A fitted model's guesses for real and hypothetical materials (not first-principles results):

According to ML-DFT (r2SCAN), Eu5Mn5As2P3F5 (P21, No. 4) has a vibrational free energy (50 K) of 33.2 meV/atom. According to ML-DFT (r2SCAN), AuCrSe4 (P2/m, No. 10) has a vibrational free energy (50 K) of 28.1 meV/atom. At the ML-DFT (r2SCAN) level, Ce3PrMg2Fe2O12 (C2/c, No. 15) shows a vibrational free energy (50 K) of 59.0 meV/atom. At the ML-DFT (r2SCAN) level, Sc4Zn3Si (R-3m, No. 166) shows a vibrational free energy (50 K) of 32.4 meV/atom. At the ML-r2SCAN+rVV10 level, CoSiTe3 (R-3, No. 148) shows a vibrational free energy (50 K) of 31.7 meV/atom. According to ML-DFT (r2SCAN), CaMgSn (Cm, No. 8) has a vibrational free energy (50 K) of 27.4 meV/atom. According to ML-DFT (r2SCAN), MnV2Te2S2 (Cc, No. 9) has a vibrational free energy (50 K) of 33.3 meV/atom. According to ML-r2SCAN+rVV10, C8H4InN4NiS4 (P42/mmc) has a vibrational free energy (50 K) of 150.5 meV/atom. At the ML-DFT (r2SCAN) level, SrSi2Ge9Bi2Au (P1) shows a vibrational free energy (50 K) of 28.3 meV/atom. According to ML-DFT (r2SCAN), Ca3Ti2O7 (Fmm2, No. 42) has a vibrational free energy (50 K) of 63.2 meV/atom. According to ML-DFT (r2SCAN), Sm3Sc5O12 (P-4) has a vibrational free energy (50 K) of 63.1 meV/atom. According to ML-DFT (r2SCAN), AgTaSe3 (R3c, No. 161) has a vibrational free energy (50 K) of 22.5 meV/atom. At the ML-DFT (r2SCAN) level, BiPO3 (P21/c, No. 14) shows a vibrational free energy (50 K) of 75.5 meV/atom. According to ML-DFT (r2SCAN), Ca2MgAs2 (Cmc21, No. 36) has a vibrational free energy (50 K) of 31.7 meV/atom. According to ML-r2SCAN+rVV10, Ge2Bi5 (C2/m, No. 12) has a vibrational free energy (50 K) of 13.1 meV/atom. At the ML-r2SCAN+rVV10 level, Na2YNpSe4 (P2/m) shows a vibrational free energy (50 K) of 23.3 meV/atom. At the ML-r2SCAN+rVV10 level, Rb6OTe2 (P-3m1, No. 164) shows a vibrational free energy (50 K) of 14.3 meV/atom. According to ML-r2SCAN+U, Y2AlSbO7 (Imma, No. 74) has a vibrational free energy (50 K) of 71.8 meV/atom. According to ML-DFT (r2SCAN), Ba2FeH6 (Fm-3m) has a vibrational free energy (50 K) of 134.4 meV/atom. At the ML-r2SCAN+rVV10 level, Li2S2 (P-62m, No. 189) shows a vibrational free energy (50 K) of 45.2 meV/atom. According to ML-r2SCAN+rVV10, AlPSe4 (I222, No. 23) has a vibrational free energy (50 K) of 36.4 meV/atom. At the ML-r2SCAN+rVV10 level, Ca3Ga2As4 (Pnnm, No. 58) shows a vibrational free energy (50 K) of 29.3 meV/atom. According to ML-r2SCAN+rVV10, PtBrCl (R-3m, No. 166) has a vibrational free energy (50 K) of 28.8 meV/atom. At the ML-DFT (r2SCAN) level, Cs3(Cu12H12)Br (R-3m, No. 166) shows a vibrational free energy (50 K) of 94.0 meV/atom. At the ML-r2SCAN+rVV10 level, SnGe2As3 (C2/m, No. 12) shows a vibrational free energy (50 K) of 29.9 meV/atom. At the ML-r2SCAN+U level, Si2O(TaO4) (C2/c, No. 15) shows a vibrational free energy (50 K) of 90.2 meV/atom. According to ML-DFT (r2SCAN), CaSb2O6 (P-31m) has a vibrational free energy (50 K) of 72.2 meV/atom. At the ML-DFT (r2SCAN) level, NH4YbP2O7 (P21/c, No. 14) shows a vibrational free energy (50 K) of 156.4 meV/atom. At the ML-DFT (r2SCAN) level, Y2Ag2TeSe2S (Cm, No. 8) shows a vibrational free energy (50 K) of 21.8 meV/atom. According to ML-DFT (r2SCAN), Mn2ReO6 (P-31m, No. 162) has a vibrational free energy (50 K) of 70.4 meV/atom. According to ML-DFT (r2SCAN), GaAg4 (Ccce) has a vibrational free energy (50 K) of 18.0 meV/atom. At the ML-DFT (r2SCAN) level, BaInIrO6 (P-31c, No. 163) shows a vibrational free energy (50 K) of 58.7 meV/atom.